Surrogate-model predictions

[ML-r2SCAN+rVV10] BaAg₅(0001)/LaPb₃(100): work of interfacial separation = 1.42 J m⁻²
[ML-r2SCAN+rVV10] TiO(20-1)/NbIr(110): work of interfacial separation = 3.52 J m⁻²
[ML-r2SCAN+rVV10] TiRe(100)/Pt(111): work of interfacial separation = 5.63 J m⁻²
[ML-r2SCAN+rVV10] Ce(111) on CaO(001) (rock salt type) (remark: this method failed a lab check: a work of adhesion's change between two substrates): work of separation (WoS) = 1.01 J m⁻²